Output of a DFT surrogate for materials that may not exist (not calculations)

Compound & Space group & Functional & Volume [A^3/atom] \\
\hline
NiPt$_4$Ag & #123 & ML-DFT (r2SCAN) & 14.9 \\
ordered Ba$_{0.5}$Ca$_{0.5}$MgIn$_2$ & #166 & ML-DFT (r2SCAN) & 29.6 \\